Surrogate-model predictions

* hexagonal ZrB2 (10-11)/hcp Tl (10-10): estimated r2SCAN+rVV10 work of separation 1.59 J/m²
* Fm-3m Rh(111) on P-3m1 TiTe2(0001): estimated r2SCAN+rVV10 work of separation 1.81 J/m²